A fitted model's guesses for real and hypothetical materials (not first-principles results).

ML-r²SCAN+rVV10 with HSE06 band edges predicts that SrSi6N8 (100) [Imm2] on top of TlSbTe2 (10-14) [R-3m] has a ΔEv (SrSi6N8 relative to TlSbTe2) of -2.35 eV.
ML-r²SCAN+rVV10 with HSE06 band edges gives Fm-3m LiI(110) on Ia-3 Mg3P2(110) a ΔEv (LiI relative to Mg3P2) of -1.11 eV.